TiZn3/AlSb(001) was studied in ML-r²SCAN with HSE06 band edges (remark: this method failed a lab check), where its n-type Schottky barrier equals 1.0 eV.
Within ML-r²SCAN with HSE06 band edges, NbAu2/ZnO(000-1) (remark: this method failed a lab check) is found to have an n-type Schottky barrier of 0.6 eV.
Er3Si5/α-Ga2O3(0001) was studied in ML-r²SCAN with HSE06 band edges (remark: this method failed a lab check; 4f levels left out), where its n-type Schottky barrier equals 0.0 eV.
LaNi3/AlGaN2(10-10) was studied in ML-r²SCAN with HSE06 band edges (remark: this method failed a lab check), where its n-type Schottky barrier equals 2.0 eV.
La3In/AlN(0001) was studied in ML-r²SCAN with HSE06 band edges (remark: this method failed a lab check), where its n-type Schottky barrier equals 2.4 eV.
Within ML-r²SCAN with HSE06 band edges, NbSn2/4H-SiC(000-1) (remark: this method failed a lab check) is found to have an n-type Schottky barrier of 2.0 eV.
Zr3In/Ge(111) was studied in ML-r²SCAN with HSE06 band edges (remark: this method failed a lab check), where its n-type Schottky barrier equals 0.5 eV.
Within ML-r²SCAN with HSE06 band edges, NbPd3 on GaN(0001) (remark: this method failed a lab check) is found to have an n-type Schottky barrier of 1.0 eV.